ScVO₄ (No. 141), strontium substitutional on scandium | an ML model of the study of a defect (r2SCAN, against HSE06's band edges) (remark: further charges may be stable) | formation energy of the defect with the Fermi level at mid-gap, under growth conditions that favour it 1.7 eV
Ca₆NiO₈ (No. 225), samarium substitutional on calcium | an ML model of the study of a defect (r2SCAN, against HSE06's band edges, with one trapped carrier's self-interaction removed) (remark: further charges may be stable) | formation energy of the defect with the Fermi level at mid-gap, under growth conditions that favour it -0.1 eV
Zn₂Sn₂As₃P (No. 5), indium substitutional on zinc, in the growth environment that most promotes this defect | ML-r2SCAN+rVV10 with HSE06 band edges (remark: further charges may be stable) | ΔHf (EF = E_VBM + Eg/2) 0.2 eV
C₂H₅N₉O (No. 14), oxygen-site vacancy, in the growth environment that most promotes this defect | ML-r2SCAN with HSE06 band edges (remark: further charges may be stable) | ΔHf (EF = E_VBM + Eg/2) 1.1 eV
Sr₂Sn (No. 62), bismuth substitutional on strontium, in the growth environment that most promotes this defect | ML-r2SCAN with HSE06 band edges (remark: further charges may be stable) | ΔHf (EF = E_VBM + Eg/2) 1.4 eV
Ca₃ZrTeO₇ (No. 15), nitrogen substitutional on oxygen, in the growth environment that most promotes this defect | ML-r2SCAN with HSE06 band edges (remark: further charges may be stable) | ΔHf (EF = E_VBM + Eg/2) 2.9 eV
Ca₄NaAuSe₆ (No. 63), selenium-site vacancy, in the growth environment that most promotes this defect | ML-r2SCAN with HSE06 band edges (remark: further charges may be stable) | ΔHf (EF = E_VBM + Eg/2) 1.3 eV
LiSbF₆ (No. 148), tungsten substitutional on antimony, in the growth environment that most promotes this defect | ML-r2SCAN with HSE06 band edges (remark: further charges may be stable) | ΔHf (EF = E_VBM + Eg/2) -0.5 eV
Ag₂CdGeTe₃Se (No. 8), praseodymium substitutional on cadmium, in the growth environment that most promotes this defect | ML-r2SCAN+rVV10 with HSE06 band edges (remark: further charges may be stable) | ΔHf (EF = E_VBM + Eg/2) 1.7 eV
CuHgAlTe₃ (No. 20), hydrogen in an interstitial position | an ML model of the study of a defect (r2SCAN+rVV10, against HSE06's band edges) (remark: further charges may be stable) | formation energy of the defect with the Fermi level at mid-gap, under growth conditions that favour it 1.7 eV
BeGeN₂ (No. 33), carbon in an interstitial position | an ML model of the study of a defect (r2SCAN, against HSE06's band edges) (remark: further charges may be stable) | formation energy of the defect with the Fermi level at mid-gap, under growth conditions that favour it 6.6 eV
BaMgTe₂ (No. 62), iron substitutional on magnesium, in the growth environment that most promotes this defect | ML-r2SCAN+rVV10 with HSE06 band edges (remark: further charges may be stable) | ΔHf (EF = E_VBM + Eg/2) 0.5 eV
Nd₂WO₆ (No. 19), neodymium antisite on the tungsten site, in the growth environment that most promotes this defect | ML-r2SCAN with HSE06 band edges (remark: further charges may be stable) | ΔHf (EF = E_VBM + Eg/2) 2.8 eV
Sr2GaSiP (P21/m), S on P's site, in the growth that favours it most | ML-r2SCAN+rVV10 with HSE06 band edges (remark: further charges may be stable) | ΔHf (EF = E_VBM + Eg/2) 0.5 eV
Al₂SiO₅ (No. 2), oxygen self-interstitial | an ML model of the study of a defect (r2SCAN, against HSE06's band edges) (remark: further charges may be stable) | formation energy of the defect with the Fermi level at mid-gap, under growth conditions that favour it 4.3 eV
Ba₄In₂Te₂Se₅ (No. 127), erbium substitutional on indium | an ML model of the study of a defect (r2SCAN+rVV10, against HSE06's band edges, with one trapped carrier's self-interaction removed) (remark: further charges may be stable) | formation energy of the defect with the Fermi level at mid-gap, under growth conditions that favour it 0.9 eV
KAgZrSeS2 (P21/m), S vacancy, in the growth that favours it most | ML-r2SCAN with HSE06 band edges (remark: further charges may be stable) | ΔHf (EF = E_VBM + Eg/2) 1.6 eV
TiO₂ (No. 162), aluminum substitutional on titanium, in the growth environment that most promotes this defect | ML-r2SCAN with HSE06 band edges (remark: further charges may be stable) | ΔHf (EF = E_VBM + Eg/2) 0.5 eV
SrNb₂O₆ (No. 14), nitrogen substitutional on oxygen, in the growth environment that most promotes this defect | ML-r2SCAN with HSE06 band edges (remark: further charges may be stable) | ΔHf (EF = E_VBM + Eg/2) 2.1 eV
Tb₃AgSiSe₇ (No. 173), silver-site vacancy, in the growth environment that most promotes this defect | ML-r2SCAN with HSE06 band edges (remark: further charges may be stable) | ΔHf (EF = E_VBM + Eg/2) -0.1 eV
LiGePS (No. 160), phosphorus antisite on the sulfur site, in the growth environment that most promotes this defect | ML-r2SCAN with HSE06 band edges (remark: further charges may be stable) | ΔHf (EF = E_VBM + Eg/2) 1.2 eV
FeAs₂ (No. 58), hydrogen in an interstitial position, in the growth environment that most promotes this defect | ML-r2SCAN with HSE06 band edges (remark: further charges may be stable) | ΔHf (EF = E_VBM + Eg/2) 1.4 eV
double perovskite Ba₂HoNbO₆, oxygen self-interstitial, in the growth environment that most promotes this defect | ML-r2SCAN with HSE06 band edges (remark: further charges may be stable) | ΔHf (EF = E_VBM + Eg/2) 2.1 eV
AgBTe₂ (No. 122), silver self-interstitial, in the growth environment that most promotes this defect | ML-r2SCAN with HSE06 band edges (remark: further charges may be stable) | ΔHf (EF = E_VBM + Eg/2) 2.1 eV